Machine-learning estimates, not calculations

Within ML-DFT-HSE06, W incorporated on the Hf sublattice next to an O vacancy in HfO₂ (#29) (remark: shallow levels aren't counted) is found to have a transition level above valence band (+2/+1) of 3.47 eV.

Within ML-DFT-r2SCAN, Pt migration by the vacancy mechanism in TiC (Fm-3m) (rock-salt, on C's site, paired with a vacancy of C) is found to have a migration barrier of 4.76 eV.

Within estimated DFT-HSE06, a Cl substitutional next to a N substitutional in cubic diamond (C) is found to have a binding energy (positive if they attract) (Cl_C(-1) + N_C(-1) → Cl_C–N_C(-2)) of 3.57 eV.

Within estimated DFT-HSE06, a Hf substitutional next to a S substitutional in Ge (remark: shallow levels aren't counted) is found to have a transition level above valence band (+2/+1) of 0.2 eV.

Lu incorporated on the Ga sublattice next to Re incorporated on the Ga sublattice in monoclinic Ga₂O₃ was studied in ML-DFT-HSE06 (remark: shallow levels aren't counted), where its transition level below conduction band (+1/0) equals 0.62 eV.

Ga incorporated on the Zr sublattice next to a Be interstitial in monoclinic ZrO₂ (#14) was studied in ML-DFT-HSE06, where its binding energy (positive if they attract) (Ga_Zr(-1) + Be_i(0) → Ga_Zr–Be_i(-1)) equals 0.79 eV.

Siᵢ diffusion in GaAs (q=-2) was studied in estimated DFT-r2SCAN, where its migration barrier equals 0.95 eV.

Within surrogate DFT-HSE06, interstitial Cu next to interstitial Mn in h-BN (P63/mmc) is found to have a binding energy (positive if they attract) (Fermi level at the conduction band's bottom) of 1.17 eV.

Within ML-estimated DFT-HSE06, As incorporated on the N sublattice next to B incorporated on the Al sublattice in AlN (remark: shallow levels aren't counted) is found to have a transition level above valence band (+2/+1) of 1.19 eV.

Within ML-predicted DFT-HSE06, Ag incorporated on the Si sublattice next to Zn incorporated on the Si sublattice in 4H-SiC (#186) (remark: shallow levels aren't counted) is found to have a transition level above valence band (0/-1) of 0.52 eV.

Within surrogate DFT-HSE06, Ca incorporated on the Al sublattice next to S incorporated on the O sublattice in theta-Al₂O₃ (#12) is found to have a binding energy (positive if they attract) (Ca_Al(-1) + S_O(+2) → Ca_Al–S_O(+1)) of 1.86 eV.

Within ML-DFT-HSE06, Br incorporated on the O sublattice next to the Hf self-interstitial in HfSiO₄ (#141) is found to have a binding energy (positive if they attract) (Br_O(+1) + Hf_i(+4) → Br_O–Hf_i(+5)) of -1.1 eV.

Al incorporated on the Y sublattice next to Sn incorporated on the Y sublattice in cubic Y₂O₃ (#206) was studied in surrogate DFT-HSE06, where its binding energy (positive if they attract) (between neutral defects) equals 0.38 eV.

Within ML-predicted DFT-HSE06, Br incorporated on the O sublattice next to Ga incorporated on the Si sublattice in alpha-quartz SiO₂ (remark: shallow levels aren't counted) is found to have a transition level above valence band (0/-2) of 6.76 eV.

Diffusion of the F_As-V_As complex in ordered zincblende InGaAs₂ (q=-1) was studied in estimated DFT-HSE06, where its migration barrier equals 2.26 eV.

Fe incorporated on the Ge sublattice next to a F interstitial in zincblende SiGe (ordered mixed crystal) was studied in estimated DFT-HSE06, where its binding energy (positive if they attract) (Fermi level at mid-gap) equals 0.45 eV.

Taᵢ diffusion in orthorhombic Si₂N₂O (q=+3) was studied in ML-predicted DFT-r2SCAN, where its migration barrier equals 1.22 eV.

As incorporated on the La sublattice next to a F interstitial in hexagonal La₂O₃ (#164) was studied in ML-DFT-HSE06, where its binding energy (positive if they attract) (As_La(+2) + F_i(0) → As_La–F_i(+2)) equals 0.35 eV.

Ni migration by the vacancy mechanism in TiN (Fm-3m) (rock-salt, on N's site, paired with a vacancy of N) was studied in ML-DFT-r2SCAN, where its migration barrier equals 3.33 eV.

C incorporated on the O sublattice next to Sn incorporated on the Ge sublattice in argutite (GeO₂) was studied in ML-DFT-HSE06, where its binding energy (positive if they attract) (C_O(+2) + Sn_Ge(0) → C_O–Sn_Ge(+2)) equals 0.45 eV.

Diffusion of the B_Ta-V_Ta complex in WC-type TaN was studied in surrogate DFT-r2SCAN, where its migration barrier equals 3.31 eV.

Within surrogate DFT-HSE06, O incorporated on the N sublattice next to a Cr interstitial in beta-Si₃N₄ (#176) is found to have a binding energy (positive if they attract) (O_N(+1) + Cr_i(+2) → O_N–Cr_i(+3)) of -1.64 eV.

Within ML-DFT-HSE06, La incorporated on the Ga sublattice next to a Co interstitial in GaN is found to have a binding energy (positive if they attract) (Fermi level at the valence band's top) of 0.05 eV.

Within ML-DFT-r2SCAN, Cd migration by the vacancy mechanism in Al (Fm-3m) (fcc, on Al's site, paired with a vacancy of Al) is found to have a migration barrier of 0.79 eV.

Mg incorporated on the Mo sublattice next to a vanadium interstitial in 2H-MoS₂ (#194) was studied in ML-DFT-HSE06, where its binding energy (positive if they attract) (between neutral defects) equals 3.53 eV.

Ge migration by the interstitial mechanism in GaSb (F-43m) (zinc-blende, charge 0) was studied in estimated DFT-r2SCAN, where its migration barrier equals 0.52 eV.

Mg incorporated on the Ti sublattice next to P incorporated on the O sublattice in anatase TiO₂ (#141) was studied in ML-predicted DFT-HSE06, where its binding energy (positive if they attract) (Mg_Ti(-2) + P_O(-1) → Mg_Ti–P_O(-3)) equals -0.32 eV.

I incorporated on the Te sublattice next to Mn incorporated on the Cd sublattice in CdTe was studied in ML-DFT-HSE06, where its binding energy (positive if they attract) (I_Te(+1) + Mn_Cd(-1) → I_Te–Mn_Cd(0)) equals 0.64 eV.

Within ML-predicted DFT-HSE06, Brᵢ diffusion in rhombohedral YOF (q=-1) is found to have a migration barrier of 1.46 eV.

Cd incorporated on the Sr sublattice next to Cu incorporated on the Sr sublattice in antiferrodistortive SrTiO₃ was studied in ML-DFT-HSE06, where its binding energy (positive if they attract) (Cd_Sr(0) + Cu_Sr(+1) + h⁺ → Cd_Sr–Cu_Sr(+2)) equals 0.17 eV.

Within ML-predicted DFT-HSE06, Fe on W's site next to Sc on W's site in 2H-WSe2 (P63/mmc) is found to have a binding energy (positive if they attract) (Fe_W(0) + Sc_W(0) → Fe_W–Sc_W(0)) of 0.31 eV.

Lu on Zn's site next to Si on Zn's site in wurtzite ZnO (P63mc) was studied in ML-DFT-HSE06, where its binding energy (positive if they attract) (Lu_Zn(+1) + Si_Zn(+2) → Lu_Zn–Si_Zn(+3)) equals -0.89 eV.